- TiS contact on In2AsP (001): ML-r2SCAN with HSE06 band edges (remark: this method failed a lab check) Schottky barrier Φ_n -0.03 eV
- Ca5Au2 contact on AlGaN2 (10-10): ML-r2SCAN with HSE06 band edges (remark: this method failed a lab check) Schottky barrier Φ_n 1.99 eV
- TiOs contact on GaN (000-1): ML-r2SCAN with HSE06 band edges (remark: this method failed a lab check) Schottky barrier Φ_n 1.14 eV
- Rh3Se8 on InAlAs2(001): ML-r2SCAN with HSE06 band edges (remark: this method failed a lab check) Schottky barrier Φ_n 0.61 eV
- MoPt2Si3 contact on SiGe (110): ML-r2SCAN with HSE06 band edges (remark: this method failed a lab check) Schottky barrier Φ_n 0.84 eV
- Ni5Ga3 contact on Cd2SeTe (001): ML-r2SCAN with HSE06 band edges (remark: this method failed a lab check) Schottky barrier Φ_n 0.09 eV
- ReSi contact on ZnO (0001): ML-r2SCAN with HSE06 band edges (remark: this method failed a lab check) Schottky barrier Φ_n -0.76 eV
- Zn on O-terminated diamond(111): ML-r2SCAN with HSE06 band edges (remark: this method failed a lab check) Schottky barrier Φ_n 4.20 eV
- ScGa on BAs(001): ML-r2SCAN with HSE06 band edges (remark: this method failed a lab check) Schottky barrier Φ_n 0.98 eV
- WSi2 contact on β-Ga2O3 (100): ML-r2SCAN with HSE06 band edges (remark: this method failed a lab check) Schottky barrier Φ_n 0.47 eV
- ZrCu5 on 6H-SiC(0001): ML-r2SCAN with HSE06 band edges (remark: this method failed a lab check) Schottky barrier Φ_n 1.16 eV
- Ti3Sb contact on InGaAs2 (001): ML-r2SCAN with HSE06 band edges (remark: this method failed a lab check) Schottky barrier Φ_n -0.13 eV
- V2AlC contact on AlN (0001): ML-r2SCAN with HSE06 band edges (remark: this method failed a lab check) Schottky barrier Φ_n 2.61 eV
- ScAg contact on 3C-SiC (100): ML-r2SCAN with HSE06 band edges (remark: this method failed a lab check) Schottky barrier Φ_n 0.24 eV
- NbIr3 contact on H-terminated diamond (100): ML-r2SCAN with HSE06 band edges (remark: this method failed a lab check) Schottky barrier Φ_n 4.67 eV
- Mo3Ga contact on c-BN (001): ML-r2SCAN with HSE06 band edges (remark: this method failed a lab check) Schottky barrier Φ_n 3.37 eV
- V3Ge contact on Si (100), with Ge segregated at the interface: ML-r2SCAN with HSE06 band edges (remark: this method failed a lab check) Schottky barrier Φ_n 0.45 eV
- ScAs contact on diamond (111): ML-r2SCAN with HSE06 band edges (remark: this method failed a lab check) Schottky barrier Φ_n 4.00 eV
- ZrNi3 contact on 4H-SiC (000-1): ML-r2SCAN with HSE06 band edges (remark: this method failed a lab check) Schottky barrier Φ_n 1.34 eV
- Pd on SiGe(001): ML-r2SCAN with HSE06 band edges (remark: this method failed a lab check) Schottky barrier Φ_n 0.75 eV
- Nb3Pt contact on AlSb (110): ML-r2SCAN with HSE06 band edges (remark: this method failed a lab check) Schottky barrier Φ_n 0.87 eV
- ZrCu5 contact on β-Ga2O3 (100): ML-r2SCAN with HSE06 band edges (remark: this method failed a lab check) Schottky barrier Φ_n 0.24 eV
- HfRu on SiGe(001): ML-r2SCAN with HSE06 band edges (remark: this method failed a lab check) Schottky barrier Φ_n 0.55 eV
- PtTe2 on SiGe(001): ML-r2SCAN with HSE06 band edges (remark: this method failed a lab check) Schottky barrier Φ_n 0.66 eV
- V2AlC contact on Si (111), with Li segregated at the interface: ML-r2SCAN with HSE06 band edges (remark: this method failed a lab check) Schottky barrier Φ_n 0.35 eV
- Sb contact on c-BN (001): ML-r2SCAN with HSE06 band edges (remark: this method failed a lab check) Schottky barrier Φ_n 3.11 eV
- Mg3La contact on 3C-SiC (110): ML-r2SCAN with HSE06 band edges (remark: this method failed a lab check) Schottky barrier Φ_n 0.57 eV
- TaRh3 on AlAs(001): ML-r2SCAN with HSE06 band edges (remark: this method failed a lab check) Schottky barrier Φ_n 0.89 eV
- Mg2Er contact on Si (111), with Mo segregated at the interface: ML-r2SCAN with HSE06 band edges (remark: this method failed a lab check; 4f levels left out) Schottky barrier Φ_n 0.35 eV
- ZrRuSi contact on c-BN (001): ML-r2SCAN with HSE06 band edges (remark: this method failed a lab check) Schottky barrier Φ_n 3.31 eV
- WRh3 contact on Ge (100): ML-r2SCAN with HSE06 band edges (remark: this method failed a lab check) Schottky barrier Φ_n 0.62 eV
- BeAu contact on InAlP2 (001): ML-r2SCAN with HSE06 band edges (remark: this method failed a lab check) Schottky barrier Φ_n 1.27 eV